Machine-learning estimates, not calculations

compound & method & remark & result \\
\hline
Rh(001) on Ta-ended TaN(0001) (ε-TaN structure) & ML-r²SCAN+rVV10 & this method has passed no lab check, and failed one on pairs that react & ideal work of separation (W_sep) 6.7 J m⁻² \\
F-43m AlAs(110) on I41/amd SrCu2O2(100) & ML-r²SCAN+rVV10 & - & separation work 0.7 J m⁻² \\
film of cubic ScPt (111) on tetragonal Ag2BaGeS4 (100) & ML-r²SCAN+rVV10 & this method failed a lab check: work of separation & separation work 1.4 J m⁻² \\
R-3m PdCoO2(0001) on I41/a BaMoO4(101) & ML-r²SCAN+rVV10 & this method failed a lab check: work of separation & separation work 1.2 J m⁻² \\
V-terminated V3Si (001)–Sn (100) interface & ML-r²SCAN+rVV10 & this method has passed no lab check, and failed one on pairs that react & ideal work of separation (W_sep) 2.7 J m⁻² \\
GaN (11−20)–Rh (001) interface & ML-r²SCAN+rVV10 & this method failed its lab check & ideal work of separation (W_sep) 2.6 J m⁻² \\
film of cubic YPt3 (100) on sulvanite-type Cu3TaTe4 (100) & ML-r²SCAN+rVV10 & this method failed a lab check: work of separation & separation work 1.6 J m⁻² \\
film of monoclinic HfS3 (001) on rhombohedral RbErO2 (10-14) & ML-r²SCAN+rVV10 & - & separation work 0.5 J m⁻² \\
film of tetragonal Ti4O5 (100) on tetragonal CdZnTe2 (001) [zincblende (100)] & ML-r²SCAN+rVV10 & this method failed a lab check: work of separation & separation work 1.2 J m⁻² \\
film of anti-ThCr2Si2-type Gd2BiO2 (001) on monoclinic Ta6S (001) & ML-r²SCAN+rVV10 & - & separation work 3.1 J m⁻² \\
film of bcc Li (100) on cubic CaTe (100) & ML-r²SCAN+rVV10 & this method failed a lab check: work of separation & separation work 0.5 J m⁻² \\
film of rhombohedral NaYS2 (10-14) on orthorhombic BiInO3 (110) & ML-r²SCAN+rVV10 & - & separation work 0.8 J m⁻² \\
film of D03 Fe3Al (110) on cubic Laves phase PrPt2 (110) & ML-r²SCAN+rVV10 & - & separation work 3.5 J m⁻² \\
film of tetragonal FePt (001) on tetragonal MgF2 (101) & ML-r²SCAN+rVV10 & this method failed a lab check: work of separation & separation work 0.9 J m⁻² \\
film of orthorhombic HfSi (001) on hexagonal WC (11-20) & ML-r²SCAN+rVV10 & - & separation work 3.5 J m⁻² \\
film of tetragonal TiAl3 (112) on fcc Ag (100) & ML-r²SCAN+rVV10 & - & separation work 2.3 J m⁻² \\